Estimated by a model fitted to DFT

GeO2 (P3121), Co_int with charge 0, α-quartz | surrogate r2SCAN | migration barrier 0.36 eV
diamond cubic Si, O at a site normally held by Si and one Sn atom in place of a host Si atom side by side | ML-estimated HSE06 | binding energy (Fermi level at the valence band's top) 0.68 eV
monoclinic HfO2, W substituting for Hf in the first coordination shell of a single C interstitial | surrogate HSE06 (remark: shallow levels aren't counted) | location of ε(+1/0) above the valence band edge 3.16 eV
SiC, substitutional Ru on the Si sublattice diffusing with a Si vacancy carrying total charge 0, 3C | surrogate r2SCAN | migration barrier 4.86 eV